Task: estimate the ML-DFT-r2SCAN result for ScFeGeAg [F$\bar{4}$3m, No. 216].
Answer: interband ε2 (0.75 eV) 40.0

Q: What does ML-r2SCAN+rVV10 give for MgBe3In4As4S4 [P21/c]?
A: The density is 4.49 g/cm³.

Task: estimate the ML-DFT-r2SCAN result for Ni$_{8}$Ga$_{2}$P [Immm, No. 71].
Answer: mean interband ε2 from 800 to 2500 nm 48.0

Q: What does ML-DFT-r2SCAN give for CaLa8Pd6 [R-3]?
A: The interband ε2 (1.25 eV) is 27.1.

Q: What does ML-DFT-r2SCAN give for Ag$_{3}$TiTe$_{4}$ [P$\bar{4}$3m, No. 215]?
A: The permittivity at 633 nm (ε1) is 7.8.

Q: What does ML-DFT-r2SCAN give for Sn(N$_{3}$)$_{3}$ [R$\bar{3}$, No. 148]?
A: The net magnetic moment is 0.000 μB per atom.

Q: What does ML-DFT-r2SCAN give for LaSc3FeC3 [I4/mmm]?
A: The states at Fermi level with spin-orbit coupling is 0.355 per eV per atom.

Q: What does ML-DFT-r2SCAN give for HfSe [I41md]?
A: The cohesive energy is 5.83 eV/atom.

Q: What does ML-DFT-r2SCAN give for YSr$_{2}$VN$_{4}$ [P$\bar{3}$m1, No. 164]?
A: The volume is 15.9 Å³ per atom.

Task: estimate the ML-DFT-r2SCAN result for Sr$_{2}$Mn$_{9}$Co$_{3}$MoO$_{13}$ [P$\bar{3}$m1, No. 164].
Answer: net magnetic moment 0.001 μB per atom

Q: What does ML-DFT-r2SCAN give for CaBi4AuLa2 [R-3m]?
A: The cohesive energy with spin-orbit coupling is 3.44 eV/atom.

Q: What does ML-DFT-r2SCAN give for LaSiIrAl$_{5}$ [Imm2, No. 44]?
A: The resistivity times mean free path is 19.9 ×10⁻¹⁶ Ω m².